Output of a DFT surrogate:

CaSr₂B₂N₄ (R3̄m); ML-HSE06; energy of formation: -1.15 eV/atom
Ti₂ZrMg₁₅O₂₁ (F222); ML-HSE06, on the structure from r²SCAN+rVV10; electronic permittivity in HSE06: 3.29